Estimates from a network trained on simulations for real and hypothetical materials (not first-principles results)

1. Ba2BiCl (C2/c): ML-r2SCAN+rVV10 heat of formation -1.87 eV per atom
2. HfMg6AlRu8 (I4/mmm): ML-r2SCAN heat of formation -0.17 eV per atom